Learned estimates of DFT results for known or invented materials.

C13H8Br3TeO in P-1 by ML-r²SCAN+rVV10 shifted to the HSE06 gap -> long-wavelength index of refraction 2.14
LaZnPO in P4/nmm by ML-r²SCAN shifted to the HSE06 gap -> long-wavelength index of refraction 2.82
CdGe24H20Pd2N9Cl7 in Cc by ML-r²SCAN+rVV10 shifted to the HSE06 gap -> long-wavelength index of refraction 2.45
KBaAs (potassium barium arsenide) in P63/mmc by ML-r²SCAN+rVV10 shifted to the HSE06 gap -> long-wavelength index of refraction 2.80